# Surrogate-model predictions for materials that may not exist

Q: What does ML-r2SCAN give for Ir₃Nb on an amorphous Al₂O₃ substrate, with 2 O/nm² at the interface (remark: a learned potential made the glass; this method failed a lab check)?
A: The effective metal work function is 4.89 eV.